According to ML-DFT (r2SCAN), RbZnCd3P7 (R-3m) has a specific heat at constant volume at 298 K of 0.38 J/g·K.
At the ML-DFT (r2SCAN) level, Al₂TiO₅ (C2/c) shows a specific heat at constant volume at 298 K of 0.74 J/g·K.
At the ML-DFT (r2SCAN) level, Zr₂₄In₇W₃N₁₅ (Cm) shows a specific heat at constant volume at 298 K of 0.28 J/g·K.
According to ML-r2SCAN+rVV10, AsTeBr (P3m1) has a specific heat at constant volume at 298 K of 0.26 J/g·K.
At the ML-DFT (r2SCAN) level, Th₂Cu₃Te₁₃ (P4̄2₁m) shows a specific heat at constant volume at 298 K of 0.19 J/g·K.
According to ML-DFT (r2SCAN), CaIn₂Ta₂O₉ (Cmc2₁) has a specific heat at constant volume at 298 K of 0.35 J/g·K.
At the ML-r2SCAN+rVV10 level, Sr₂ZnAsN (C2) shows a specific heat at constant volume at 298 K of 0.34 J/g·K.
According to ML-DFT (r2SCAN), KNa2AlO3 (Pmmn) has a specific heat at constant volume at 298 K of 0.86 J/g·K.
At the ML-DFT (r2SCAN) level, YHf₂NF₁₄ (Ibam) shows a specific heat at constant volume at 298 K of 0.51 J/g·K.
At the ML-r2SCAN+U level, BaLaCoTaO₆ (Cm) shows a specific heat at constant volume at 298 K of 0.34 J/g·K.
According to ML-DFT (r2SCAN), La₃B₅O₁₂ (Ia3̄d) has a specific heat at constant volume at 298 K of 0.47 J/g·K.
At the ML-DFT (r2SCAN) level, YNiSb (Pnma) shows a specific heat at constant volume at 298 K of 0.27 J/g·K.